compound	symmetry	case	method	remark	result
amorphous In70C18Zn12 oxide	-	-	ML-r2SCAN+rVV10	a learned potential made the glass	density ρ 6.25 g/cm3
YScTe6	Pmmn	-	ML-r2SCAN+rVV10	-	incompressibility 43.5 GPa
Zr5TiC6	C2/m	-	ML-r²SCAN	-	r2SCAN plasma frequency 3.30 eV
BaSc2Si2O7F2	P-1	(010) surface	ML-r²SCAN	-	surface energy γ 0.73 J m⁻²
SmAu4Si2	Cmmm	(110) face	ML-r²SCAN	-	surface energy γ 1.06 J m⁻²
amorphous Sn66Al23Ge11 oxide	-	-	ML-r2SCAN with HSE06's shift	a learned potential made the glass; this method failed a lab check	predicted Tauc gap energy ET 2.67 eV
Ba6ZrO8	Fm-3m	barium diffusing interstitially, ion charge: 2, path: the easiest	ML-HSE06 on a learned potential's paths	-	migration barrier 1.75 eV
tetragonal NbP(101)/trigonal La2O2S(0001), fit 3	-	-	ML-r2SCAN+rVV10 with HSE06 band edges	this method failed a lab check	n-type SBH 1.21 eV
amorphous Al0.9Y0.1O1.5 on GaP	-	-	ML-r2SCAN with hybrid band edges	a learned potential made the glass; this method failed a lab check	ΔEc (Al0.9Y0.1O1.5 relative to GaP) 1.74 eV
Sr0.5Ca0.5Zr0.75Hf0.25O3/PbTiO3 heterojunction on NdGaO3(001)	-	-	an ML model of a dielectric-dependent hybrid with spin–orbit coupling	this method failed a lab check	ΔEv (Sr0.5Ca0.5Zr0.75Hf0.25O3 relative to PbTiO3) -1.60 eV
CdZrO3	Pnma	-	ML-r2SCAN, quasi-harmonic to first order	-	r2SCAN-calculated average linear thermal expansivity at room temperature 7.6 ppm/°C
BaCr3(BO3)4	R32	-	ML-r2SCAN+U	-	predicted energy gap 0.00 eV